Surrogate-model predictions

compound & theory & remark & work of separation W$_{sep}$ [J/m²] \\
\hline
Ge (110)/ZnSiO$_3$ (110) junction & ML-predicted r2SCAN+rVV10 & - & 1.07 \\
MgV$_2$O$_6$ (001)/GaS (0001) junction & ML-predicted r2SCAN+rVV10 & - & 0.22 \\
Nb$_5$Se$_4$ (100)/MgAl$_2$Se$_4$ (0001) junction & ML-predicted r2SCAN+rVV10 & this method failed a lab check: work of separation & 0.17 \\
Cu (110)/V$_3$B$_2$ (110) junction & ML-predicted r2SCAN+rVV10 & - & 4.41 \\
ZrSi (010)/Ta$_2$O$_5$ (110) junction & ML-predicted r2SCAN+rVV10 & this method failed a lab check: work of separation & 1.01 \\
Os (0001)/Nb$_3$Pt (100) junction & ML-predicted r2SCAN+rVV10 & - & 5.47 \\
R-3m RbDyO2(10-14) on R-3m Bi2Te2Se(0001) & ML-predicted r2SCAN+rVV10 & - & 0.37 \\
Ti$_2$GaN (0001)/hexagonal GaN (10-10) junction & ML-predicted r2SCAN+rVV10 & this method failed a lab check: work of separation & 3.4 \\
TmAu (100)/Sr$_2$Si (001) junction & ML-predicted r2SCAN+rVV10 & this method failed a lab check: work of separation & 1.77 \\
P63/mmc V2AlC(0001) on I-4 Ni3P(110) & ML-predicted r2SCAN+rVV10 & - & 4.4 \\
α-W (100)/Pt$_5$Se$_4$ (001) junction & ML-predicted r2SCAN+rVV10 & - & 3.16 \\
P63/mmc Ta4AlC3(0001) on Pnma CaSnO3(100) & ML-predicted r2SCAN+rVV10 & this method failed a lab check: work of separation & 3.45 \\
Im-3m Ta(111) on R-3m RbErO2(0001) & ML-predicted r2SCAN+rVV10 & this method failed a lab check: work of separation & 0.4 \\
Mg (0001)/VB$_2$ (10-11) junction & ML-predicted r2SCAN+rVV10 & - & 2.27 \\
I4/mmm TaNi2(110) on I41md NbP(101) & ML-predicted r2SCAN+rVV10 & - & 3.85 \\
CuAl$_2$ (110)/PdTe (0001) junction & ML-predicted r2SCAN+rVV10 & - & 2.87 \\
YSF (0001)/AlAs (111)A junction & ML-predicted r2SCAN+rVV10 & - & 1.21 \\
indium monotelluride (100) on a potassium hexachloroplatinate (100) substrate & ML-predicted r2SCAN+rVV10 & this method failed a lab check: work of separation & 0.18 \\
TiAl(101) on SrO(110) (rock salt structure) & ML-predicted r2SCAN+rVV10 & this method failed a lab check: a work of adhesion's change between two substrates & 2.05 \\
Ti (0001)/ZrSi (010) junction & ML-predicted r2SCAN+rVV10 & - & 4.3 \\
CuS$_2$ (100)/InP (100) junction & ML-predicted r2SCAN+rVV10 & this method failed a lab check: work of separation & 1.65 \\
YbIn (110)/Tm (0001) junction & ML-predicted r2SCAN+rVV10 & - & 2.24 \\
RbH (110)/LiI (111) junction & ML-predicted r2SCAN+rVV10 & - & 0.53 \\
film of Cr (110) on bismite-type Bi$_2$O$_3$ (010) & ML-predicted r2SCAN+rVV10 & this method failed a lab check: a work of adhesion's change between two substrates & 1.65 \\
BaAg$_2$ (011)/Bi$_2$Al$_4$O$_9$ (010) junction & ML-predicted r2SCAN+rVV10 & this method failed a lab check: work of separation & 0.84 \\
film of Rh (001) on Si-terminated X1 oxyorthosilicate-type La$_2$SiO$_5$ (010) & ML-predicted r2SCAN+rVV10 & this method failed a lab check: a work of adhesion's change between two substrates & 1.18 \\
Immm Ti3B4(001) on P63/mmc SrAgP(10-12) & ML-predicted r2SCAN+rVV10 & this method failed a lab check: work of separation & 1.87 \\
Fd-3m LiGa(110) on P6/mmm TiB2(10-11) & ML-predicted r2SCAN+rVV10 & - & 2.07 \\
LaOBr (001)/PbO (100) junction & ML-predicted r2SCAN+rVV10 & - & 0.23 \\
LiGa (111)/NiS (02-21) junction & ML-predicted r2SCAN+rVV10 & - & 1.54 \\
β-Co (100)/YCu$_5$ (10-10) junction & ML-predicted r2SCAN+rVV10 & - & 3.35 \\
R-3m PtTe(0001) on Fdd2 Ba3P4(010) & ML-predicted r2SCAN+rVV10 & this method failed a lab check: work of separation & 0.65 \\